Machine-learning estimates, not calculations

surrogate r2SCAN+rVV10 run on I4/mcm Cr5B3(101) on P4/mmm MnIr(112) finished: W_sep = 5.08 J/m²